# Learned estimates of DFT results for materials that may not exist (not calculations)

Q: What does ML-r2SCAN+rVV10 give for a-Si0.66Al0.34O0.732N0.732 (remark: a learned potential made the glass)?
A: The gravimetric density is 2.9 g/cm^3.

Task: estimate the ML-r2SCAN+rVV10 result for amorphous Si67P21K12 oxide (remark: a learned potential made the glass).
Answer: gravimetric density 2.3 g/cm^3

Task: estimate the ML-r2SCAN+rVV10 result for amorphous W20Se80 (remark: a learned potential made the glass).
Answer: gravimetric density 5.4 g/cm^3

Q: What does ML-r2SCAN+rVV10 give for amorphous N50Al27P23 oxide (remark: a learned potential made the glass)?
A: The gravimetric density is 3.0 g/cm^3.

Q: What does ML-r2SCAN+rVV10 give for amorphous Mg28Al55Te17 (remark: a learned potential made the glass)?
A: The gravimetric density is 3.5 g/cm^3.

Task: estimate the ML-r2SCAN+rVV10 result for a-Al24Se9S67 (remark: a learned potential made the glass).
Answer: gravimetric density 2.4 g/cm^3

Q: What does ML-r2SCAN+rVV10 give for a-(CaO)0.844(Ta2O5)0.156 (remark: a learned potential made the glass)?
A: The gravimetric density is 4.7 g/cm^3.

Task: estimate the ML-r2SCAN+rVV10 result for a-Hf26Ge40Se34 (remark: a learned potential made the glass).
Answer: gravimetric density 7.7 g/cm^3